Ba3B2P4 (space group C2/c), Al on B's site, in the growth that favours it most / ML-r2SCAN with HSE06 band edges (remark: further charges may be stable) / formation energy with Fermi level in mid gap: 0.93 eV
MgHgCd₂S₄ (space group I-42m), Li-for-Hg substitution, defect formation energy minimized over growth conditions / ML-r2SCAN+rVV10 with HSE06 band edges (remark: further charges may be stable) / formation energy with Fermi level in mid gap: 0.37 eV
CuZn₂AlS₄ (space group I-42m), Tl-for-Zn substitution, defect formation energy minimized over growth conditions / ML-r2SCAN with HSE06 band edges (remark: further charges may be stable) / formation energy with Fermi level in mid gap: 1.16 eV
ordered Hg₀.₅Mg₀.₅S (space group Pmn2₁), S-on-Mg antisite, defect formation energy minimized over growth conditions / ML-r2SCAN+rVV10 with HSE06 band edges (remark: further charges may be stable) / formation energy with Fermi level in mid gap: 1.73 eV
AlVO₄ (space group I-4), Au-for-Al substitution, defect formation energy minimized over growth conditions / ML-r2SCAN with HSE06 band edges (remark: further charges may be stable) / formation energy with Fermi level in mid gap: 2.65 eV
Y₃SbS₆ (space group Cmc2₁), S-on-Sb antisite, defect formation energy minimized over growth conditions / ML-r2SCAN+rVV10 with HSE06 band edges (remark: further charges may be stable) / formation energy with Fermi level in mid gap: 1.17 eV
WO₃ (space group Pbcm), Mo-for-W substitution / an ML model of the study of a defect (r2SCAN, against HSE06's band edges) (remark: further charges may be stable) / defect's formation energy in mid-gap, under the growth that favours it: -0.20 eV
Cu₄SnP₁₀ (space group R3m), interstitial Au, defect formation energy minimized over growth conditions / ML-r2SCAN with HSE06 band edges (remark: further charges may be stable) / formation energy with Fermi level in mid gap: 1.29 eV
Mg₂ZnHgTe₄ (space group Fmm2), vacancy on the Hg sublattice, defect formation energy minimized over growth conditions / ML-r2SCAN+rVV10 with HSE06 band edges (remark: further charges may be stable) / formation energy with Fermi level in mid gap: 1.29 eV
ordered Mg₀.₅Hg₀.₅Te (space group I-42d), Ca-for-Mg substitution, defect formation energy minimized over growth conditions / ML-r2SCAN+rVV10 with HSE06 band edges (remark: further charges may be stable) / formation energy with Fermi level in mid gap: 0.69 eV
Zn2MoO4 (space group C2/c), Ho on Zn's site, in the growth that favours it most / ML-r2SCAN with HSE06 band edges (remark: further charges may be stable) / formation energy with Fermi level in mid gap: 2.12 eV
AgGaTe₂ (space group I-42d), vacancy on the Ga sublattice, defect formation energy minimized over growth conditions / ML-r2SCAN+rVV10 with HSE06 band edges (remark: further charges may be stable) / formation energy with Fermi level in mid gap: 1.12 eV
YGaO₃ (space group Pnma), vacancy on the Y sublattice, defect formation energy minimized over growth conditions / ML-r2SCAN with HSE06 band edges (remark: further charges may be stable) / formation energy with Fermi level in mid gap: 1.56 eV
MgGeAs2 (space group I-42d), C on As's site, in the growth that favours it most / ML-r2SCAN with HSE06 band edges (remark: further charges may be stable) / formation energy with Fermi level in mid gap: 2.36 eV
ordered CdSe₀.₂₅S₀.₇₅ (space group Pmn2₁), N-for-S substitution, defect formation energy minimized over growth conditions / ML-r2SCAN+rVV10 with HSE06 band edges (remark: further charges may be stable) / formation energy with Fermi level in mid gap: 2.98 eV
Sr₈Li₈Hf₃B₆N₁₈ (space group R-3m), vacancy on the Hf sublattice, defect formation energy minimized over growth conditions / ML-r2SCAN with HSE06 band edges (remark: further charges may be stable) / formation energy with Fermi level in mid gap: 5.48 eV
Ba₂HfO₄ (space group I4/mmm), Y-for-Ba substitution, defect formation energy minimized over growth conditions / ML-r2SCAN with HSE06 band edges (remark: further charges may be stable) / formation energy with Fermi level in mid gap: 0.06 eV
ordered MgSe₀.₈₁₂₅S₀.₁₈₇₅ (space group P6₃/mmc), vacancy on the Se sublattice, defect formation energy minimized over growth conditions / ML-r2SCAN with HSE06 band edges (remark: further charges may be stable) / formation energy with Fermi level in mid gap: 0.37 eV
1:2 ordered perovskite Ba₃MgTa₂O₉, Pr-for-Ba substitution, defect formation energy minimized over growth conditions / ML-r2SCAN with HSE06 band edges (remark: further charges may be stable) / formation energy with Fermi level in mid gap: -1.38 eV
Ag₂WSe₄ (space group I-42m), interstitial Se, defect formation energy minimized over growth conditions / ML-r2SCAN+rVV10 with HSE06 band edges (remark: further charges may be stable) / formation energy with Fermi level in mid gap: 1.15 eV
Ca4GeN4 (space group P21/c), interstitial Mn / an ML model of the study of a defect (r2SCAN, against HSE06's band edges) (remark: further charges may be stable) / defect's formation energy in mid-gap, under the growth that favours it: 1.92 eV
ReTe2 (space group P-1), interstitial As / an ML model of the study of a defect (r2SCAN+rVV10, against HSE06's band edges) (remark: further charges may be stable) / defect's formation energy in mid-gap, under the growth that favours it: 2.88 eV
ScCuO₂ (space group P6₃/mmc), vacancy on the Sc sublattice, defect formation energy minimized over growth conditions / ML-r2SCAN with HSE06 band edges (remark: further charges may be stable) / formation energy with Fermi level in mid gap: 1.02 eV
Cu₂Mg₇S₈ (space group P-3m1), interstitial I, defect formation energy minimized over growth conditions / ML-r2SCAN+rVV10 with HSE06 band edges (remark: further charges may be stable) / formation energy with Fermi level in mid gap: 5.46 eV
Ba₂LaNbO₆ (space group P2₁/c), vacancy on the La sublattice, defect formation energy minimized over growth conditions / ML-r2SCAN with HSE06 band edges (remark: further charges may be stable) / formation energy with Fermi level in mid gap: 0.64 eV
Sn₂O(SO₄) (space group P-42₁c), vacancy on the O sublattice, defect formation energy minimized over growth conditions / ML-r2SCAN with HSE06 band edges (remark: further charges may be stable) / formation energy with Fermi level in mid gap: 0.83 eV
NbO(AsO4) (space group P4/n), Pr on Nb's site, in the growth that favours it most / ML-r2SCAN with HSE06 band edges (remark: further charges may be stable) / formation energy with Fermi level in mid gap: 3.76 eV
ZnSe (space group F-43m), interstitial Se, defect formation energy minimized over growth conditions / ML-r2SCAN with HSE06 band edges (remark: further charges may be stable) / formation energy with Fermi level in mid gap: 2.48 eV
AgGaS₂ (space group I-42d), Ga-on-S antisite, defect formation energy minimized over growth conditions / ML-r2SCAN with HSE06 band edges (remark: further charges may be stable) / formation energy with Fermi level in mid gap: 2.65 eV
K₅NaO₂Br₂ (space group Amm2), vacancy on the Br sublattice, defect formation energy minimized over growth conditions / ML-r2SCAN with HSE06 band edges (remark: further charges may be stable) / formation energy with Fermi level in mid gap: 0.28 eV
ordered Hg₀.₅Cd₀.₅S (space group Pmn2₁), Li-for-Cd substitution, defect formation energy minimized over growth conditions / ML-r2SCAN+rVV10 with HSE06 band edges (remark: further charges may be stable) / formation energy with Fermi level in mid gap: 0.33 eV
CaSc₂O₄ (space group Fd-3m), interstitial Ca, defect formation energy minimized over growth conditions / ML-r2SCAN with HSE06 band edges (remark: further charges may be stable) / formation energy with Fermi level in mid gap: -0.50 eV